formula	theory	remark	hole barrier from the first layer into the second [eV]
interface of β-Al0.25In0.25Ga1.5O3 with β-AlGaO3, pseudomorphic on β-Al0.25Ga1.75O3(−201)	an ML model of a dielectric-dependent hybrid + spin-orbit coupling	this method failed a lab check	0.32
LaInO3/La0.5Bi0.5InO3 on CaZrO3(001)	an ML model of a dielectric-dependent hybrid + spin-orbit coupling	this method failed a lab check	-0.54
interface of β-In0.25Al0.75GaO3 with β-Al1.25In0.25Ga0.5O3, pseudomorphic on β-Al0.5In0.25Ga1.25O3(010)	an ML model of a dielectric-dependent hybrid + spin-orbit coupling	this method failed a lab check	0.16
interface of β-AlGa0.5In0.5O3 with β-Lu2Te3, pseudomorphic on β-Ga2O3(−201)	an ML model of a dielectric-dependent hybrid + spin-orbit coupling	this method failed a lab check	-0.75
interface of β-Ga0.75Al1.25O3 with β-Al1.25In0.5Ga0.25O3, pseudomorphic on β-Ga2O3(−201)	an ML model of a dielectric-dependent hybrid + spin-orbit coupling	this method failed a lab check	-0.38
interface of barium titanate with KNb0.5Ta0.5O3, pseudomorphic on LaScO3(001)	an ML model of a dielectric-dependent hybrid + spin-orbit coupling	this method failed a lab check	0.19
interface of Ag0.5K0.5NbO3 with calcium zirconate, pseudomorphic on BaZr0.75Sn0.25O3(001)	an ML model of a dielectric-dependent hybrid + spin-orbit coupling	this method failed a lab check	0.87
interface of BiGaO3 with BiAlO3, pseudomorphic on K0.5Ag0.5TaO3(001)	an ML model of a dielectric-dependent hybrid + spin-orbit coupling	this method failed a lab check	0.31